{"formula": "CrGaCoBSe₆", "sg": "P1, no. 1", "xc": "ML-r2SCAN+rVV10", "energy of formation [eV/atom]": -0.4}
{"formula": "film of La(001) on ZrSi₂(001)", "xc": "ML-r2SCAN+rVV10", "remark": "this method failed a lab check", "work of separation [J/m²]": 2.7}
{"formula": "AlMgCa₃CO₂As", "sg": "R3m, no. 160", "xc": "ML-HSE06", "estimated band gap [eV]": 2.0}
{"formula": "MgCl₅B", "sg": "I2₁2₁2₁, no. 24", "case": "(121) surface plane", "xc": "ML-r²SCAN", "surface energy [J/m2]": 0.1}
{"formula": "Li₃B₂RhS₆O₂₄", "sg": "C2, no. 5", "xc": "ML-r²SCAN", "mean electron mass [m_e]": 20}
{"formula": "ZnSiP₂", "sg": "I-42d, no. 122", "xc": "ML-r²SCAN", "shear modulus [GPa]": 59}
{"formula": "melt-quenched amorphous Mg–Si–La–O (23.8 at.% Mg, 11.1 at.% Si, 7.7 at.% La and 57.4 at.% O)", "xc": "an ML model of a learned potential", "density [g/cm³]": 3.7}
{"formula": "InAlAs₂(110)/Ni₄B₃ interface", "xc": "ML-r²SCAN", "interface energy [J/m²]": 1.2}